Surrogate-model predictions

beta-Ga2O3 (C2/m), defect pair of substitutional Li on the Ga site and a Cu interstitial defect (Li_Ga–Cu_i) by surrogate HSE06 → binding energy of the complex ((Li_Ga-Cu_i) (q = +2) from Li_Ga (q = 0) + Cu_i (q = +2), energy released on pairing) 1.38 eV